ML-r2SCAN+U shifted to the HSE06 gap gives CsCuAsO4 in Pnma a n at 589 nm of 1.75.
ML-r2SCAN+rVV10 shifted to the HSE06 gap gives C<sub>16</sub>H<sub>20</sub>I<sub>6</sub>N<sub>6</sub>O<sub>2</sub>Tc in P-1 a n at 589 nm of 2.08.
ML-r2SCAN shifted to the HSE06 gap gives RbAgPdO5 in Cm a n at 589 nm of 2.92.
ML-r2SCAN+rVV10 shifted to the HSE06 gap predicts that Ga<sub>10</sub>H<sub>30</sub>N<sub>4</sub>NiO<sub>6</sub> in P-1 has a n at 589 nm of 1.85.
ML-r2SCAN shifted to the HSE06 gap gives ordered Zr<sub>0.0625</sub>Ti<sub>0.9375</sub>O<sub>2</sub> in P-4m2 a n at 589 nm of 2.36.
ML-r2SCAN shifted to the HSE06 gap + SOC gives KBi(NO<sub>3</sub>)F<sub>3</sub> in P2<sub>1</sub>/c a n at 589 nm of 1.74.
ML-r2SCAN shifted to the HSE06 gap predicts that Cu<sub>3</sub>Ti(PO<sub>4</sub>)<sub>4</sub> in Pm has a n at 589 nm of 2.40.
ML-r2SCAN shifted to the HSE06 gap gives BaPtV<sub>2</sub>O<sub>8</sub> in C2/m a n at 589 nm of 2.20.
ML-r2SCAN shifted to the HSE06 gap predicts that Eu2Be4SiS9 in P21/c has a n at 589 nm of 2.49.
ML-r2SCAN shifted to the HSE06 gap gives strontium pyrovanadate (Sr<sub>2</sub>V<sub>2</sub>O<sub>7</sub>) in C2/m a n at 589 nm of 1.92.
ML-r2SCAN shifted to the HSE06 gap gives RbYU<sub>2</sub>O<sub>8</sub> in P-3m1 a n at 589 nm of 2.03.
ML-r2SCAN+rVV10 shifted to the HSE06 gap predicts that Dy<sub>3</sub>Tl<sub>3</sub>ZnTe<sub>6</sub>S in P-1 has a n at 589 nm of 3.70.
ML-r2SCAN shifted to the HSE06 gap gives Cr<sub>2</sub>SnF<sub>11</sub> in Ibam a n at 589 nm of 1.66.
ML-r2SCAN+rVV10 shifted to the HSE06 gap predicts that Rb<sub>2</sub>Ca<sub>3</sub>Si<sub>2</sub>Cl<sub>8</sub> in Cc has a n at 589 nm of 2.07.
ML-r2SCAN shifted to the HSE06 gap gives FrK5Cl6 in C2/m a n at 589 nm of 1.57.
ML-r2SCAN shifted to the HSE06 gap + SOC gives Rb<sub>4</sub>Cd<sub>2</sub>B<sub>5</sub>Sb<sub>2</sub>H<sub>13</sub> in P2<sub>1</sub>/c a n at 589 nm of 2.06.
ML-r2SCAN shifted to the HSE06 gap gives CdIn2S4 in Fd-3m a n at 589 nm of 2.69.
ML-r2SCAN+U+rVV10 shifted to the HSE06 gap gives Ge<sub>8</sub>H<sub>18</sub>N<sub>2</sub>O<sub>12</sub>Se<sub>2</sub>Tm<sub>2</sub> in P-1 a n at 589 nm of 1.90.
ML-r2SCAN+rVV10 shifted to the HSE06 gap gives Rb<sub>2</sub>PdBr<sub>2</sub>Cl<sub>2</sub> in P-4m2 a n at 589 nm of 1.81.
ML-r2SCAN shifted to the HSE06 gap predicts that Rb3TaU2O9 in P-3m1 has a n at 589 nm of 2.11.
ML-r2SCAN+rVV10 shifted to the HSE06 gap gives Cs5Rb3Cl8 in R-3m a n at 589 nm of 1.59.
ML-r2SCAN+rVV10 shifted to the HSE06 gap gives C<sub>14</sub>H<sub>9</sub>BrN<sub>2</sub>O<sub>2</sub> in P2<sub>1</sub> a n at 589 nm of 1.95.
ML-r2SCAN shifted to the HSE06 gap gives Fe2PuTe2O8 in P-1 a n at 589 nm of 2.22.
ML-r2SCAN shifted to the HSE06 gap gives AgCu2SiO6 in C2/c a n at 589 nm of 3.35.